Ag2Tm2Sb2O7 (P-3m1) by ML-r2SCAN shifted to the HSE06 gap => direct absorption onset at α = 1 μm⁻¹ 3.38 eV
NaTiO(PO4) (C2/c, no. 15) by ML-r2SCAN shifted to the HSE06 gap => direct absorption onset at α = 1 μm⁻¹ 4.74 eV
C13H14ZrO5 (I4/mmm) by ML-r2SCAN+rVV10 shifted to the HSE06 gap => direct absorption onset at α = 1 μm⁻¹ 4.30 eV
YScSb4S8 (Pmc21, no. 26) by ML-r2SCAN+rVV10 shifted to the HSE06 gap => direct absorption onset at α = 1 μm⁻¹ 1.86 eV
SrS3O10 (P21/c, no. 14) by ML-r2SCAN shifted to the HSE06 gap => direct absorption onset at α = 1 μm⁻¹ 8.04 eV
C24H10Cr2F4O10S2 (P-1, no. 2) by ML-r2SCAN+rVV10 shifted to the HSE06 gap => direct absorption onset at α = 1 μm⁻¹ 3.15 eV
AgNi(SO4)2 (Cm, no. 8) by ML-r2SCAN+U shifted to the HSE06 gap => direct absorption onset at α = 1 μm⁻¹ 1.47 eV
Ca3O2(PO4) (Cmc21, no. 36) by ML-r2SCAN shifted to the HSE06 gap => direct absorption onset at α = 1 μm⁻¹ 2.31 eV